ML estimates for possibly hypothetical materials (not simulated directly).

Within ML-r2SCAN meta-GGA, Mn3Mo8Ti9Y8 [C2/m] is found to have a shear modulus of 37.0 GPa.

A single rhodium impurity atom in Ir (iridium) [Fm-3m] was studied in ML-r2SCAN meta-GGA, where its heat of solution from its element equals -0.09 eV.

Within ML-r2SCAN meta-GGA, monoclinic InPO4·2H2O is found to have an estimated band gap of 4.79 eV.

Within ML-r2SCAN+rVV10, amorphous N49Ti29Al22 oxide (remark: a learned potential made the glass) is found to have a Young's modulus of 64 GPa.

the α-Ti3SiC2(0001)/rhombohedral YOF(0001) interface was studied in ML-r2SCAN+rVV10 (remark: this method failed a lab check), where its work of separation equals 0.92 J/m².

La77Mg23 glass was studied in ML-r2SCAN meta-GGA (remark: a learned potential made the glass), where its density equals 5.41 g/cm³.

Within ML-r2SCAN meta-GGA, Ba3Mg4 [Pmma] is found to have a plasma frequency of 2.30 eV.

amorphous Sb36Ag22Se42 was studied in ML-r2SCAN+rVV10 (remark: a learned potential made the glass), where its density equals 6.27 g/cm³.

Within ML-r2SCAN+rVV10, Au(001) on Pd2Si(0001) (Fe2P structure) (remark: this method failed a lab check) is found to have a work of separation of 2.57 J/m².

Within ML-r2SCAN meta-GGA, Mg2N11Zr8 [P-1] is found to have a formation energy of -1.77 eV/atom.

Within ML-r2SCAN with HSE06's shift, (HfO2)0.84(Lu2O3)0.105(ZrO2)0.055 glass (remark: a learned potential made the glass; this method failed a lab check) is found to have an estimated Tauc gap of 5.44 eV.

Within ML-r2SCAN+rVV10 with HSE06 band edges, Fd-3m Ge(111) on I-42d CdSiAs2(110) is found to have a valence offset (film less substrate) of 0.70 eV.

A (010) slab of AlGaLiO6Sb [Pna2_1] (from the bulk band edges) was studied in ML-HSE06 hybrid DFT, where its ionization energy equals 9.18 eV.

(SiO2)0.901(P2O5)0.099 glass was studied in ML-r2SCAN+rVV10 (remark: a learned potential made the glass), where its density equals 2.28 g/cm³.

Within ML-r2SCAN+rVV10, a Cu(111)/CuAl2-structured Mo2B(101) stack (remark: this method failed a lab check) is found to have a work of separation of 3.77 J/m².

Within ML-HSE06 hybrid DFT, a barium-for-tin substitution in Be2N4SiSn [I-4] (remark: further charges may be stable) is found to have a transition level above valence band (0/-1) of 1.45 eV.